Machine-learning estimates, not calculations

polar orthorhombic HfO2, Fe_i interstitial beside a Fe atom at an interstitial site by ML-predicted HSE06 (remark: shallow levels aren't counted) -> thermodynamic charge transition level (+1/0) from the valence band 3.6 eV
wurtzite AlN, single Cl interstitial directly beside the As_N substitutional defect by ML-HSE06 (remark: shallow levels aren't counted) -> E(+3/+2) − E_VBM 0.37 eV
wurtzite GaN, 1NN complex of one Sc atom in place of a host Ga atom with a single Mn interstitial by ML-HSE06 (remark: shallow levels aren't counted) -> ε(+1/0) referenced to the valence band edge 2.29 eV
silicon, extra Mn atom between lattice sites as a nearest neighbour of In occupying one Si site by ML-estimated HSE06 (remark: shallow levels aren't counted) -> ε(+1/0) referenced to the valence band edge 0.84 eV
Hf0.5Zr0.5O2 in hafnia's polar orthorhombic form, with Hf and Zr in alternate (001) planes, vacancy of O next to interstitial Co by surrogate HSE06 (remark: shallow levels aren't counted) -> transition level above valence band (+4/+3) 2.13 eV
zinc-blende GaAs, N_As substitution beside germanium replacing a gallium atom by ML-estimated HSE06 (remark: shallow levels aren't counted) -> E(+1/0) − E_VBM 1.09 eV
rutile GeO2 [P42/mnm], C_Ge-V_O pair by surrogate HSE06 (remark: shallow levels aren't counted) -> transition level above valence band (+2/0) 2.86 eV
θ-Al2O3, Ga substituting for Al next to interstitial Mn by ML-predicted HSE06 (remark: shallow levels aren't counted) -> location of ε(+3/+2) above the valence band edge 1.12 eV
diamond, extra F atom between lattice sites and substitutional N on the C site side by side by ML-estimated HSE06 (remark: shallow levels aren't counted) -> ε(-1/-2) − E_V 5.21 eV
4H-SiC, complex of an Al atom occupying a Si site and Ca substituting for C by estimated HSE06 (remark: shallow levels aren't counted) -> location of ε(0/-1) above the valence band edge 1.65 eV
h-BN [P63/mmc], Zr_B-Be_i complex by ML-predicted HSE06 (remark: shallow levels aren't counted) -> transition level above valence band (+3/+1) 1.63 eV
monoclinic ZrO2, C on O's site next to a vacancy of Zr by ML-estimated HSE06 (remark: shallow levels aren't counted) -> transition level above valence band (+2/0) 2.76 eV